Surrogate-model predictions:

We ran ML-r²SCAN+rVV10 on InSe (0001) [P-6m2] covered by D03 LaMg3 (100) (remark: this method failed a lab check) and found that its work of separation is 1.50 J/m².
We ran ML-r²SCAN+rVV10 on tetragonal Ca4Sb2O (001) covered by bcc Ta (110) (remark: this method failed a lab check) and found that its work of separation is 1.48 J/m².
We ran ML-r²SCAN+rVV10 on hexagonal MoS2 (0001) covered by rhombohedral BaTiF6 (11-20) (remark: this method failed a lab check) and found that its work of separation is 0.22 J/m².
We ran ML-r²SCAN+rVV10 on cation-ordered rock-salt Li3NbO4 (110) covered by hexagonal LaZn5 (0001) (remark: this method failed a lab check) and found that its work of separation is 0.84 J/m².
We ran ML-r²SCAN+rVV10 on rutile CoF2 (110) covered by hexagonal WN (10-10) (remark: this method failed a lab check) and found that its work of separation is 1.00 J/m².
When Fm-3m ScN(100) on F-43m InP(100) is calculated with ML-r²SCAN+rVV10 (remark: this method failed a lab check), the work of separation is 1.01 J/m².
We ran ML-r²SCAN+rVV10 on F-43m InAs(111)A on P42/nmc ZrO2(001), fit 3 (remark: this method failed a lab check) and found that its work of separation is 0.56 J/m².
We ran ML-r²SCAN+rVV10 on cubic GaAs (111)A covered by trigonal ThCu2P2 (0001), fit 3 (remark: this method failed a lab check) and found that its work of separation is 1.12 J/m².
When tetragonal AgLaOS (001) covered by hexagonal Ni3N (0001) is calculated with ML-r²SCAN+rVV10 (remark: this method failed a lab check), the work of separation is 1.93 J/m².
When cubic CdS (100) covered by cubic Yb (100), fit 2 is calculated with ML-r²SCAN+rVV10 (remark: this method failed a lab check), the work of separation is 2.88 J/m².
We ran ML-r²SCAN+rVV10 on trigonal AlPO4 (0001) covered by monoclinic ScAl3N4 (010) [wurtzite (11-20)] (remark: this method failed a lab check) and found that its work of separation is 2.21 J/m².
When hexagonal LiPd (0001) covered by orthorhombic TiSi (210) is calculated with ML-r²SCAN+rVV10 (remark: this method failed a lab check), the work of separation is 2.98 J/m².